{"formula": "amorphous Zr50Hf27Sr23 oxynitride with 42% N", "xc": "ML-r2SCAN+rVV10", "remark": "a learned potential made the glass", "per-atom formation energy [eV/atom]": -2.7}
{"formula": "Rh2VHf3", "sg": "#123", "case": "(111) surface plane", "xc": "ML-r2SCAN", "surface energy per unit area [J/m^2]": 2.1}